Estimates for ideal, clean interfaces

| Formula | Theory | Remark | Work of separation [J/m²] |
|---|---|---|---|
| P4/mmm TiAl(101) on F-43m CuCl(111)A | ML-estimated r2SCAN+rVV10 | this method failed a lab check: work of separation | 1.11 |
| cubic ScAl$_{3}$(100)/monoclinic As$_{2}$S$_{3}$(010) | ML-estimated r2SCAN+rVV10 | this method failed a lab check: work of separation | 1.59 |